1. Li₆Ba₃Fe₃Al₃As₈P [Pmmn]: ML-r²SCAN K_0 54 GPa
2. Fr₃Cd₂BrClF₅ [P2₁2₁2₁]: ML-HSE06 estimated energy band gap 4.23 eV